an ML model of a dielectric-dependent hybrid with spin–orbit coupling predicts that SrTiO3/AgTaO3 on KNbO3(001) (remark: this method failed a lab check) has a barrier height for holes going from SrTiO3 to AgTaO3 of -0.25 eV.

an ML model of a dielectric-dependent hybrid with spin–orbit coupling predicts that the CaHfO3/SrTiO3 interface (substrate: PbHfO3(001)) (remark: this method failed a lab check) has a barrier height for holes going from CaHfO3 to SrTiO3 of -0.81 eV.

an ML model of a dielectric-dependent hybrid with spin–orbit coupling gives the Ba0.5Sr0.5Zr0.25Sn0.75O3/BaxCa1−xTiO3 (x = 0.5) interface (substrate: PrScO3(001)) (remark: this method failed a lab check) a barrier height for holes going from Ba0.5Sr0.5Zr0.25Sn0.75O3 to Ba0.5Ca0.5TiO3 of -0.87 eV.

an ML model of a dielectric-dependent hybrid with spin–orbit coupling predicts that the β-(AlxIn1−x)2O3 (x = 0.75)/β-(AlxGa1−x)2O3 (x = 0.625) interface (substrate: β-AlIn0.25Ga0.75O3(010)) (remark: this method failed a lab check) has a barrier height for holes going from β-Al1.5In0.5O3 to β-Al1.25Ga0.75O3 of -0.18 eV.

an ML model of a dielectric-dependent hybrid with spin–orbit coupling gives β-Al0.75Ga1.25O3/β-Al0.5In0.25Ga1.25O3 on β-Al0.5In0.5GaO3(001) (remark: this method failed a lab check) a barrier height for holes going from β-Al0.75Ga1.25O3 to β-Al0.5In0.25Ga1.25O3 of -0.07 eV.

an ML model of a dielectric-dependent hybrid with spin–orbit coupling gives the PbSnO3/BiGaxSc1−xO3 (x = 0.25) interface (substrate: AgTaO3(001)) (remark: this method failed a lab check) a barrier height for holes going from PbSnO3 to BiGa0.25Sc0.75O3 of -0.35 eV.

an ML model of a dielectric-dependent hybrid with spin–orbit coupling gives the CaZrO3/BaxPb1−xHfO3 (x = 0.5) interface (substrate: SrTiO3(001)) (remark: this method failed a lab check) a barrier height for holes going from CaZrO3 to Ba0.5Pb0.5HfO3 of -0.91 eV.

an ML model of a dielectric-dependent hybrid with spin–orbit coupling gives the BaSnxTi1−xO3 (x = 0.25)/LaScO3 interface (substrate: Ba0.5Sr0.5TiO3(001)) (remark: this method failed a lab check) a barrier height for holes going from BaSn0.25Ti0.75O3 to LaScO3 of -0.10 eV.

an ML model of a dielectric-dependent hybrid with spin–orbit coupling gives the AgNbO3/KxNa1−xNbO3 (x = 0.5) interface (substrate: La0.5Bi0.5ScO3(001)) (remark: this method failed a lab check) a barrier height for holes going from AgNbO3 to K0.5Na0.5NbO3 of 0.55 eV.

an ML model of a dielectric-dependent hybrid with spin–orbit coupling gives the PbHfO3/CaHfO3 interface (substrate: PbSnO3(001)) (remark: this method failed a lab check) a barrier height for holes going from PbHfO3 to CaHfO3 of 1.15 eV.

an ML model of a dielectric-dependent hybrid with spin–orbit coupling gives the KTaO3/SrZrxGe1−xO3 (x = 0.75) interface (substrate: SrHf0.25Ti0.75O3(001)) (remark: this method failed a lab check) a barrier height for holes going from KTaO3 to SrZr0.75Ge0.25O3 of 0.15 eV.

an ML model of a dielectric-dependent hybrid with spin–orbit coupling predicts that the BaxCa1−xHfO3 (x = 0.5)/SrHfxSn1−xO3 (x = 0.25) interface (substrate: KTaO3(001)) (remark: this method failed a lab check) has a barrier height for holes going from Ba0.5Ca0.5HfO3 to SrHf0.25Sn0.75O3 of 0.25 eV.

an ML model of a dielectric-dependent hybrid with spin–orbit coupling predicts that the β-AlGaO3/β-(AlxIn1−x)2O3 (x = 0.75) interface (substrate: β-Al1.25Ga0.75O3(010)) (remark: this method failed a lab check) has a barrier height for holes going from β-AlGaO3 to β-Al1.5In0.5O3 of 0.20 eV.

an ML model of a dielectric-dependent hybrid with spin–orbit coupling predicts that the LaInO3/SrHfO3 interface (substrate: LaYO3(001)) (remark: this method failed a lab check) has a barrier height for holes going from LaInO3 to SrHfO3 of 0.59 eV.

an ML model of a dielectric-dependent hybrid with spin–orbit coupling gives the CaHfO3/K0.5Ag0.5Nb0.5Sb0.5O3 interface (substrate: Ba0.5Pb0.5TiO3(001)) (remark: this method failed a lab check) a barrier height for holes going from CaHfO3 to K0.5Ag0.5Nb0.5Sb0.5O3 of -0.36 eV.

an ML model of a dielectric-dependent hybrid with spin–orbit coupling gives the CaTiO3/BaxSr1−xTiO3 (x = 0.5) interface (substrate: Ba0.5Sr0.5Zr0.25Hf0.75O3(001)) (remark: this method failed a lab check) a barrier height for holes going from CaTiO3 to Ba0.5Sr0.5TiO3 of -0.11 eV.

an ML model of a dielectric-dependent hybrid with spin–orbit coupling gives LaAl0.25Sc0.75O3/NaTaO3 on GdScO3(001) (remark: this method failed a lab check) a barrier height for holes going from LaAl0.25Sc0.75O3 to NaTaO3 of 0.15 eV.

an ML model of a dielectric-dependent hybrid with spin–orbit coupling predicts that the BaSnO3/LaScO3 interface (substrate: KTaO3(001)) (remark: this method failed a lab check) has a barrier height for holes going from BaSnO3 to LaScO3 of -0.70 eV.

an ML model of a dielectric-dependent hybrid with spin–orbit coupling predicts that the KxAg1−xNbO3 (x = 0.5)/Sr0.5Pb0.5Hf0.5Ge0.5O3 interface (substrate: NdScO3(001)) (remark: this method failed a lab check) has a barrier height for holes going from K0.5Ag0.5NbO3 to Sr0.5Pb0.5Hf0.5Ge0.5O3 of -0.42 eV.

an ML model of a dielectric-dependent hybrid with spin–orbit coupling predicts that the YLuO3/PbHfxSn1−xO3 (x = 0.5) interface (substrate: BaZrO3(001)) (remark: this method failed a lab check) has a barrier height for holes going from YLuO3 to PbHf0.5Sn0.5O3 of -0.11 eV.

an ML model of a dielectric-dependent hybrid with spin–orbit coupling gives the NaNbO3/LaAlO3 interface (substrate: SrTiO3(001)) (remark: this method failed a lab check) a barrier height for holes going from NaNbO3 to LaAlO3 of -0.10 eV.

an ML model of a dielectric-dependent hybrid with spin–orbit coupling predicts that the LaAlxSc1−xO3 (x = 0.75)/YScxIn1−xO3 (x = 0.5) interface (substrate: KTaO3(001)) (remark: this method failed a lab check) has a barrier height for holes going from LaAl0.75Sc0.25O3 to YSc0.5In0.5O3 of 0.12 eV.

an ML model of a dielectric-dependent hybrid with spin–orbit coupling predicts that the KTaO3/PbTixGe1−xO3 (x = 0.25) interface (substrate: GdScO3(001)) (remark: this method failed a lab check) has a barrier height for holes going from KTaO3 to PbTi0.25Ge0.75O3 of -1.02 eV.

an ML model of a dielectric-dependent hybrid with spin–orbit coupling predicts that the KxNa1−xTaO3 (x = 0.5)/LaAlxSc1−xO3 (x = 0.25) interface (substrate: SrTiO3(001)) (remark: this method failed a lab check) has a barrier height for holes going from K0.5Na0.5TaO3 to LaAl0.25Sc0.75O3 of -0.29 eV.

an ML model of a dielectric-dependent hybrid with spin–orbit coupling predicts that the La0.5Y0.5Al0.25Sc0.75O3/NaSbO3 interface (substrate: KTa0.75Nb0.25O3(001)) (remark: this method failed a lab check) has a barrier height for holes going from La0.5Y0.5Al0.25Sc0.75O3 to NaSbO3 of 0.55 eV.

an ML model of a dielectric-dependent hybrid with spin–orbit coupling predicts that the β-(AlxGa1−x)2O3 (x = 0.75)/β-(InxGa1−x)2O3 (x = 0.125) interface (substrate: β-Ga2O3(010)) (remark: this method failed a lab check) has a barrier height for holes going from β-Al1.5Ga0.5O3 to β-In0.25Ga1.75O3 of -0.08 eV.

an ML model of a dielectric-dependent hybrid with spin–orbit coupling predicts that the PbZrxGe1−xO3 (x = 0.25)/KTaO3 interface (substrate: KNbO3(001)) (remark: this method failed a lab check) has a barrier height for holes going from PbZr0.25Ge0.75O3 to KTaO3 of 0.83 eV.

an ML model of a dielectric-dependent hybrid with spin–orbit coupling gives the PbHfxSn1−xO3 (x = 0.75)/LaScxIn1−xO3 (x = 0.5) interface (substrate: Sr0.5Ca0.5HfO3(001)) (remark: this method failed a lab check) a barrier height for holes going from PbHf0.75Sn0.25O3 to LaSc0.5In0.5O3 of 0.69 eV.

an ML model of a dielectric-dependent hybrid with spin–orbit coupling gives the BaSnO3/BiYO3 interface (substrate: La0.5Y0.5Sc0.75Lu0.25O3(001)) (remark: this method failed a lab check) a barrier height for holes going from BaSnO3 to BiYO3 of -1.69 eV.

an ML model of a dielectric-dependent hybrid with spin–orbit coupling predicts that the SrGeO3/BaZrO3 interface (substrate: AgTa0.75Nb0.25O3(001)) (remark: this method failed a lab check) has a barrier height for holes going from SrGeO3 to BaZrO3 of 0.37 eV.

an ML model of a dielectric-dependent hybrid with spin–orbit coupling predicts that β-AlGaO3/β-Al0.5In0.25Ga1.25O3 on β-Al0.25Ga1.75O3(010) (remark: this method failed a lab check) has a barrier height for holes going from β-AlGaO3 to β-Al0.5In0.25Ga1.25O3 of -0.11 eV.

an ML model of a dielectric-dependent hybrid with spin–orbit coupling predicts that the β-AlxIn1−xGaO3 (x = 0.75)/β-AlGaO3 interface (substrate: β-Al0.5Ga1.5O3(010)) (remark: this method failed a lab check) has a barrier height for holes going from β-Al0.75In0.25GaO3 to β-AlGaO3 of 0.04 eV.